Estimated by a model fitted to DFT

1. SiC (P63mc), Ni migration by the vacancy mechanism, 4H, on Si's site, paired with a vacancy of Si, charge -1: ML-estimated HSE06 hybrid DFT migration barrier 3.67 eV
2. Ge (Fd-3m), Cr migration by the vacancy mechanism, diamond-cubic, on Ge's site, paired with a vacancy of Ge, charge +1: ML-estimated r2SCAN meta-GGA migration barrier 1.04 eV
3. GaSb (gallium(III) antimonide), Ga-vacancy-assisted migration of Ga-site Zr, q = 0: estimated HSE06 hybrid DFT migration barrier 1.88 eV
4. rutile titania (P42/mnm), interstitial Fe diffusion, q = +1: estimated HSE06 hybrid DFT migration barrier 0.75 eV
5. AlN (aluminium nitride), interstitial Ar diffusion, q = 0: ML-predicted HSE06 hybrid DFT migration barrier 0.88 eV
6. tetragonal zirconium oxide (P42/nmc), interstitial Cd diffusion, q = 0: surrogate r2SCAN meta-GGA migration barrier 1.17 eV
7. zinc-blende boron monoarsenide (F-43m), B-vacancy-assisted migration of B-site Zr, q = -4: ML-r2SCAN meta-GGA migration barrier 3.77 eV
8. rhombohedral yttrium oxide fluoride (R-3m), interstitial Si diffusion, q = +4: ML-HSE06 hybrid DFT migration barrier 2.16 eV
9. orthorhombic yttrium trifluoride (Pnma), interstitial Br diffusion, q = +3: surrogate r2SCAN meta-GGA migration barrier 1.57 eV
10. β-trisilicon tetranitride (P63/m), N-vacancy-assisted migration of N-site I, q = +3: surrogate HSE06 hybrid DFT migration barrier 4.88 eV
11. Cu2O (Pn-3m), Sb migration by the interstitial mechanism, cuprite, charge +1: ML-predicted r2SCAN meta-GGA migration barrier 0.5 eV
12. Si (elemental silicon), Si-vacancy-assisted migration of Si-site Sc, q = 0: ML-predicted HSE06 hybrid DFT migration barrier 2.38 eV
13. tetragonal stannous oxide (P4/nmm), interstitial S diffusion, q = 0: ML-HSE06 hybrid DFT migration barrier 0.91 eV
14. bixbyite scandium(III) oxide (Ia-3), interstitial Pd diffusion, q = 0: ML-r2SCAN meta-GGA migration barrier 0.82 eV
15. wurtzite beryllia (P63mc), O-vacancy-assisted migration of O-site S, q = 0: ML-predicted r2SCAN meta-GGA migration barrier 5 eV
16. HfO2 (Pca21), Re migration by the interstitial mechanism, polar orthorhombic, charge +3: ML-estimated r2SCAN meta-GGA migration barrier 2.87 eV
17. bulk 2H-tungsten disulphide (P63/mmc), interstitial Si diffusion, q = 0: ML-HSE06 hybrid DFT migration barrier 0.9 eV
18. NiSi (Pnma), Mo migration by the vacancy mechanism, orthorhombic, on Si's site, paired with a vacancy of Si: ML-estimated r2SCAN meta-GGA migration barrier 1.72 eV
19. diamond-cubic carbon (Fd-3m), interstitial Zn diffusion, q = +1: estimated r2SCAN meta-GGA migration barrier 0.84 eV
20. rhombohedral lithium metatantalate (R3c), O-vacancy-assisted migration of O-site N, q = -1: ML-estimated r2SCAN meta-GGA migration barrier 3.76 eV
21. CdTe (cadmium(II) telluride), interstitial Co diffusion, q = 0: ML-predicted r2SCAN meta-GGA migration barrier 0.32 eV
22. ZnTe (zinc telluride), Zn-vacancy-assisted migration of Zn-site Hf, q = 0: ML-estimated r2SCAN meta-GGA migration barrier 1.4 eV
23. GaP (gallium(III) phosphide), interstitial Si diffusion, q = +4: surrogate r2SCAN meta-GGA migration barrier 2 eV
24. ZnS (F-43m), Li migration by the vacancy mechanism, zinc-blende, on Zn's site, paired with a vacancy of Zn, charge -3: ML-estimated r2SCAN meta-GGA migration barrier 1.17 eV